Machine-learning estimates, not calculations

Migration of interstitial Cd in HfZrO4 [Pc] (ordered ferroelectric, charge +2) was studied in ML-estimated HSE06, where its migration barrier equals 1.68 eV.

Within estimated HSE06, Ge atom at an interstitial site with charge +2 in Al2O3 (corundum) is found to have a long-range migration barrier of 2.48 eV.

Within ML-estimated r2SCAN, N(i), q = +3 in ZnO [P63mc] (wurtzite) is found to have a migration enthalpy of 1.46 eV.

Within ML-r2SCAN, interstitial vanadium diffusion in 4H-carborundum (q=-1) is found to have a migration barrier of 2.86 eV.

Within ML-HSE06, the interstitial Ta atom with charge +3 in bixbyite In2O3 is found to have a hopping barrier for long-range diffusion of 1.89 eV.

Within ML-estimated r2SCAN, the interstitial Si atom [0] in In0.5Ga0.5As, with In and Ga in alternate (001) planes (the real alloy is mostly random) is found to have a migration energy of 0.66 eV.

The +2 state of Ru on interstitial sites in monoclinic ZrO2 was studied in ML-predicted r2SCAN, where its migration enthalpy equals 3.59 eV.

Within ML-HSE06, interstitial Ta with charge +1 in Ge [Fd-3m] (diamond-cubic) is found to have a migration enthalpy of 1.6 eV.

Ga-site Ni with an adjacent Ga vacancy, q = -2 in GaAs (zinc-blende) was studied in ML-predicted HSE06, where its diffusion barrier equals 2.16 eV.

Within ML-r2SCAN, N migration by the interstitial mechanism in SnO2 [P42/mnm] (rutile, charge -1) is found to have a migration barrier of 1.53 eV.

Within surrogate r2SCAN, W_int carrying total charge +1 in CdTe (zinc-blende) is found to have a rate-limiting migration barrier of 0.63 eV.

Within ML-predicted r2SCAN, Lu_B bound to a nearest-neighbour B vacancy [+1] in BAs [F-43m] (zinc-blende) is found to have a migration barrier of 4.16 eV.

Interstitial Pd in charge state +2 in α-quartz SiO2 was studied in surrogate r2SCAN, where its migration barrier equals 0.4 eV.

Within estimated HSE06, mobile interstitial Cl, q = +1 in MoS2 (bulk 2H) is found to have a migration barrier of 0.76 eV.

Within surrogate r2SCAN, Cd on the Ti site paired with a Ti vacancy in TiSi2 [Fddd] (C54) is found to have a kinetic barrier to long-range diffusion of 3.91 eV.

Within ML-r2SCAN, Al hopping via vacancies in InP [F-43m] (zinc-blende, on In's site, paired with a vacancy of In, charge -3) is found to have a diffusion barrier of 2.24 eV.

Within ML-estimated r2SCAN, S(i)(0) in hexagonal La2O3 is found to have a migration barrier of 0.89 eV.

The As_O–V_O complex in charge state +1 in monoclinic HfO2 was studied in ML-r2SCAN, where its migration barrier equals 2.88 eV.

Within surrogate HSE06, interstitially diffusing F [-1] in TiO2 [P42/mnm] (rutile) is found to have a migration barrier of 0.57 eV.

Within estimated HSE06, the 0 state of Au on interstitial sites in BeO (wurtzite) is found to have a hopping barrier for long-range diffusion of 0.77 eV.